Properties predicted by machine learning for possibly hypothetical materials (not simulated directly):

film of orthorhombic LaLuO3(001) on α-GaGeTe(0001), coincidence cell 2 by ML-r2SCAN+rVV10 with HSE06 band edges -> valence offset (film less substrate) -1.24 eV
a-Ga15Se33Te52 by ML-r2SCAN+rVV10 (remark: a learned potential made the glass) -> density 5.25 g/cm³
W4ZrTh2N12 in #204 by ML-r2SCAN -> shear modulus 90 GPa
D88 Ti5Si3(10-10) on a cubic SrTiO3(100) substrate by ML-r2SCAN+rVV10 (remark: this method failed a lab check) -> work of separation 2.99 J/m²
HfSc2MgN4 in #10 by ML-r2SCAN -> energy of formation -1.91 eV per atom
amorphous S41Ga23Hf21Ge15 oxide by ML-r2SCAN+rVV10 (remark: a learned potential made the glass) -> density 4.40 g/cm³
amorphous B30Co63Fe7 alloy by ML-r2SCAN (remark: a learned potential made the glass) -> formation energy -0.02 eV/atom
cubic BN(110) on a cubic CsPbBr3(110) substrate by ML-r2SCAN+rVV10 (remark: this method failed a lab check) -> work of separation 0.33 J/m²
WRh3Ga2 in P4/mmm, neutral Rh vacancy, Rh-rich by ML-r2SCAN -> defect formation energy 1.86 eV
a-C37Si36Ta27 (density 2.801 g/cm³) by ML-r2SCAN+rVV10 (remark: a learned potential made the glass) -> formation energy 0.08 eV/atom
Co3Cr6U2La3O24 in #13 by ML-HSE06 -> electronic permittivity 5.47
Mn8Ta2YbSi6 in #123 by ML-r2SCAN, quasi-harmonic to first order -> mean linear thermal expansion at 300 K by r2SCAN 9.8 10⁻⁶/K